CuGa2 contact on BeTe (001)
functional: ML-r2SCAN
interfacial energy γ: 0.6 J/m^2